The numbers that follow are not calculations or measurements: all are machine-learned estimates of what the specified method would give. Some random noise has been added.

The ML-HSE06 hybrid DFT number for the binding energy (positive if they attract) (between neutral defects) of the Ag(i)–Cu(i) pair in gallium antimonide (GaSb) is 0.6 eV.
We consider the W(110)/fluorite-type CaF2(111) interface with fluorine at a coverage of 0.91 ML (remark: not checked against measurements), for which the ML-r2SCAN meta-GGA work of separation after relaxation is 0.0 J m⁻².
For a system consisting of the interface between Cu(111) and Sr-ended cubic perovskite-type SrMoO3(001) containing a sheet density of 1.1e15 sulfur atoms per cm² (remark: not checked against measurements), the ML-r2SCAN meta-GGA impurity-modified work of separation is 1.3 J m⁻².
The ML-HSE06 hybrid DFT prediction for the binding energy (positive if they attract) (between neutral defects) of a nearest-neighbor Cr_{Ge}–S_{Ge} pair in zinc-blende SiGe (F-43m, compositionally ordered alloy) is 1.8 eV.
Based on ML-HSE06 hybrid DFT, the interstitial detachment energy (cost of moving the added interstitial far from the cluster, all species neutral) for diamond-cubic Ge (Fd-3m) containing interstitial copper attached to the C3V complex is estimated at about 3.44 eV.
The ML-HSE06 hybrid DFT data give the incremental interstitial binding energy for the complex formed when a single sodium interstitial joins the Sb3V complex in diamond cubic Si (Fd-3m) (remark: all defects neutral) as 1.5 eV.
ML-r²SCAN+rVV10 puts the relaxed film-substrate work of separation for Sb(0001) bonded to wurtzite-type ZnO(10-10) with 6.0 atoms of chlorine per square nanometre in between (remark: this method failed a lab check: a work of adhesion's change between two substrates) at about 0.5 J m⁻².
Turning to the TiN(001)/TaN-ended ε-Fe2N-type Ta2N(11-21) boundary decorated with fluorine impurities at 8.8e14 cm⁻² (remark: this method has passed no lab check, and failed one on pairs that react), the ML-r²SCAN+rVV10 impurity-modified work of separation amounts to 0.93 J m⁻².
In the case of an interface between ErSi (CrB type) and Si(110) containing zirconium at an interstitial site (remark: an idealized interface), the interface segregation energy (referenced to the dopant inside the semiconductor, negative if the best interface site attracts it) from ML-r2SCAN meta-GGA is -0.85 eV.
With the ML-HSE06 hybrid DFT functional, the binding energy E_b (neutral defects, > 0 is attractive) for Nb on La's site next to interstitial Pd in rhombohedral LaAlO3 (R-3c) works out to 3.33 eV.
We report the ML-HSE06 hybrid DFT binding energy (positive if they attract) (between neutral defects) for Mo at an interstitial site next to Na at an interstitial site in Si as about 1.2 eV.
The value we adopt for the ML-HSE06 hybrid DFT binding energy (neutral defects, > 0 is attractive) of the P_Ti-Cl_O complex in rutile TiO₂ (P4₂/mnm, #136) is about 1.48 eV.
Note on magnesium substituting for Si located at the Si(110)/ErSb (rock salt) boundary (remark: an idealized interface): interface segregation energy with ML-r2SCAN meta-GGA is about -2.5 eV.
